Estimated by a model fitted to DFT

compound & space group & system & theory & migration barrier [eV] \\
\hline
4H-SiC & - & migration of the $\mathrm{Ru_{C}}$–$\mathrm{V_{C}}$ pair, charge state +2 & ML-estimated HSE06 & 4.65 \\
HfSiO4 & I41/amd & Nb migration by the interstitial mechanism, zircon-type, charge +5 & estimated r2SCAN & 1.18 \\
diamond-cubic C & - & migration of the $\mathrm{As_{C}}$–$\mathrm{V_{C}}$ pair, charge state 0 & ML-estimated HSE06 & 8.35 \\
Si & - & chromium interstitial migration, charge state +2 & ML-estimated HSE06 & 0.91 \\
corundum Al$_2$O$_3$ & - & migration of the $\mathrm{Cu_{Al}}$–$\mathrm{V_{Al}}$ pair, charge state -4 & ML-predicted HSE06 & 2.26 \\
Ge & - & chromium interstitial migration, charge state +3 & surrogate HSE06 & 1.01 \\
wurtzite BeO & - & chromium interstitial migration, charge state +2 & surrogate r2SCAN & 1.64 \\
orthorhombic NiSi & - & migration of the $\mathrm{Li_{Ni}}$–$\mathrm{V_{Ni}}$ pair & surrogate r2SCAN & 2.37 \\